Estimates, from a fitted model

For each compound: ML-estimated atomic volume Ω [Å^3]; ML-estimated bulk modulus B [GPa]
Li3Ca3Al3AgF19 = 11.87 67
TbLi6GeBO8 = 10.18 87
K8Ce2N18O53 = 13.93 18.5
TbCaH3SO7 = 10.69 71
Zn3Sr3Se9NO4 = 23.1 39.0
H6In2O18P6Sr3 [R-3] = 13.01 41.7
MgH4C4I2P2 = 18.73 10.7
CaH6Ru4S2O16 = 9.97 75
Tc0.94Cu0.06Sb2 = 21.3 110
TlYS2 [R-3m] = 25.7 48.6
RbLiTiO3 = 13.93 64
Na2H4O3 = 9.70 17.9
AgH10N8Cl4F6 [P21/c] = 12.57 11.4
As4Sn4Se11 [Pbam] = 25.8 30.2
PdB12H12 = 9.73 14.1
Al2KOsO6 = 12.75 92
RbCrIO3 = 20.3 33.9
Hg0.878La0.056Ba2AgO4.11 = 18.45 70
F2KO3SeTm = 15.99 39.6
Au3Cr = 16.39 135
Sr2Nb2O6F = 13.80 125
Gd9Sb16Cl3 = 26.9 67
K7Li2B3SeO12 = 14.42 39.2
LaCuGe3 = 19.61 86